# Approximate values from a learned model

With ML-r2SCAN+rVV10, we obtain for orthorhombic NiB (111)/orthorhombic Sr₂Ge (010) (remark: this method failed a lab check) a work of separation of 1.97 J/m². With ML-r2SCAN+rVV10, we obtain for cubic RuAl (100)/cubic InSb (110) (remark: this method failed a lab check) a work of separation of 3.43 J/m². Calculations on Fm-3m ScN(100) on I41/a CaMoO4(001) with ML-r2SCAN+rVV10 (remark: this method failed a lab check) yield a work of separation of 0.80 J/m². Calculations on P-3m1 BaMg2Bi2(10-11) on Pnma PtSi(101) with ML-r2SCAN+rVV10 (remark: this method failed a lab check) yield a work of separation of 1.40 J/m². With ML-r2SCAN+rVV10, we obtain for hexagonal In₂Se₃ (101̄0)/monoclinic LaVO₄ (001) (remark: this method failed a lab check) a work of separation of 0.54 J/m². Calculations on P4/nmm LaOCl(001) on P42/mnm CoF2(100), fit 2 with ML-r2SCAN+rVV10 (remark: this method failed a lab check) yield a work of separation of 0.40 J/m². With ML-r2SCAN+rVV10, we obtain for cubic Co₂MnSi (110)/cubic NaCl (110), fit 2 (remark: this method failed a lab check) a work of separation of 0.52 J/m². Calculations on Ibam SiSe2(010) on P-4m2 AlGaAs2(100) [zincblende (110)], fit 3 with ML-r2SCAN+rVV10 (remark: this method failed a lab check) yield a work of separation of 0.19 J/m². With ML-r2SCAN+rVV10, we obtain for cubic KF (100)/cubic Cu (111), fit 2 (remark: this method failed a lab check) a work of separation of 0.46 J/m². With ML-r2SCAN+rVV10, we obtain for orthorhombic ZrSi₂ (010)/tetragonal Fe₂B (001) (remark: this method failed a lab check) a work of separation of 4.72 J/m². Calculations on cubic PtAs₂ (110)/hexagonal MoSe₂ (0001), fit 2 with ML-r2SCAN+rVV10 (remark: this method failed a lab check) yield a work of separation of 0.35 J/m². Calculations on tetragonal AlInAs₂ (112) [zincblende (110)]/tetragonal PrSF (001) with ML-r2SCAN+rVV10 (remark: this method failed a lab check) yield a work of separation of 0.66 J/m².